Surrogate-model predictions

At the surrogate r2SCAN+rVV10 level, the Cu(110) (Fm$\bar{3}$m)/NbAu$_{2}$(10$\bar{1}$0) (P6/mmm) interface shows a work of separation of 3.8 J m-2.
At the surrogate r2SCAN+rVV10 level, C2/m CoGe(100) on Pnna SnWO4(010) (remark: this method failed a lab check: work of separation) shows a work of separation of 1.1 J m-2.
According to surrogate r2SCAN+rVV10, the BiVO$_{4}$(010) (C2/c)/AgYTe$_{2}$(001) (P$\bar{4}$2$_{1}$m) interface has a work of separation of 0.9 J m-2.
At the surrogate r2SCAN+rVV10 level, P63/m Si3N4(0001) on Fm-3m Xe(111) shows a work of separation of 0.3 J m-2.
According to surrogate r2SCAN+rVV10, the Nb$_{5}$Se$_{4}$(100) (I4/m)/RbCaF$_{3}$(100) (Pm$\bar{3}$m) interface (remark: this method failed a lab check: work of separation) has a work of separation of 0.2 J m-2.
At the surrogate r2SCAN+rVV10 level, Cmm2 V2MoO8(010) on P-3m1 SrMg2As2(0001) shows a work of separation of 1.3 J m-2.
At the surrogate r2SCAN+rVV10 level, Pm-3m NbO(100) on I4/mmm In(101) shows a work of separation of 2.3 J m-2.
According to surrogate r2SCAN+rVV10, the PaIr$_{3}$(111) (Pm$\bar{3}$m)/CuS(0001) (P6$_{3}$/mmc) interface has a work of separation of 2.4 J m-2.